All values below are estimates from a machine-learned model of what the named method would give, not calculations or measurements. Some random noise has been added.

At the estimated DFT (r2SCAN) level, the relaxed interfacial work of separation for Bi(0001) on MoO2(-101) with 9.6e14 atoms/cm² of fluorine where the two meet (remark: not checked against measurements) is about 0.45 J m⁻².
Using estimated hybrid DFT (HSE06), we find that the binding energy Eb (isolated defects minus complex) for neutral defects for a Ta–Te defect pair (Ta_i–Te_As) in cubic boron arsenide is about 0.17 eV.
Result for an As–B defect pair (As_{O}–B_{Al}) in θ-Al2O3, estimated hybrid DFT (HSE06) level, binding energy (positive if they attract) (between neutral defects): about 0.20 eV.
The relaxed work of separation for MgF2(110) covered first with hydrogen at a coverage of 0.83 ML and then with Al(111) (remark: not checked against measurements), according to estimated DFT (r2SCAN), is 0.0 J m⁻².
At the estimated DFT (r2SCAN) level, the best-site segregation energy for one phosphorus atom in place of a host Ge atom at the interface of Ge(110) with an overlayer of PtSi (MnP type) (remark: an idealized interface) is about -1.35 eV.
We consider Cl on O's site next to Fe on Cu's site in Cu2O (Pn-3m), for which the estimated hybrid DFT (HSE06) pairing energy (neutral pair from neutral constituents, isolated defects minus complex) is 0.55 eV.
The relaxed separation work (lower of the values for leaving the impurity on the film or on the substrate) obtained with estimated r2SCAN+rVV10 for a layer of Cu(111) on a substrate of MgF2(100) with sulfur at a dose of 4.8e14 cm^-2 sandwiched between them (remark: this method failed a lab check: a work of adhesion's change between two substrates) is about 0.44 J m⁻².
Density functional theory with estimated r2SCAN+rVV10 puts the relaxed interfacial work of separation for Ni(001) deposited over 5.8e14 atoms/cm² of oxygen on polar orthorhombic hafnia-structured ZrO2(100) (remark: this method failed a lab check: a work of adhesion's change between two substrates) at 1.6 J m⁻².
Estimated DFT (r2SCAN) predicts the bulk-to-interface transfer energy (dopant energy at the best interface site minus that in the semiconductor) for the P_Si substitutional defect at the interface of Si(111) with an overlayer of Fe3Si (D03) (remark: an idealized interface) to be about -0.58 eV.
Property: binding energy (cost of moving the two defects far apart, all species neutral); system: an adsorbed palladium atom and an extra platinum atom on the monolayer on neighbouring sites in monolayer MoS2; estimated hybrid DFT (HSE06) value: 2.4 eV.
[estimated hybrid DFT (HSE06)] The binding energy (positive if they attract) (between neutral defects) for interstitial H next to interstitial Pt in ZrSiO4 (I41/amd) is 1.30 eV.
Note on Se on F's site next to interstitial Nb in CaF2 (Fm-3m): E_bind (positive = bound) for neutral defects with estimated hybrid DFT (HSE06) is 5.9 eV.
For a single chromium interstitial where Ni2Si (Co2Si type) meets SiGe(001) (remark: an idealized interface), estimated DFT (r2SCAN) gives the interface segregation energy (referenced to the dopant inside the semiconductor, negative if the best interface site attracts it) as -2.0 eV.
With exchange and correlation described by estimated hybrid DFT (HSE06), the binding energy of the complex (energy cost of separating the pair) for neutral defects for a pair made of substitutional Zr on the Hf site and a N interstitial defect in zircon-type hafnium silicate is about 0.64 eV.
Modelling sodium at an interstitial site at the plane of contact between a-SiO1.22N0.52 and Si(001) (remark: an idealized interface; a learned potential made the glass) with estimated DFT (r2SCAN), one finds that the segregation energy per dopant atom is -3.24 eV.
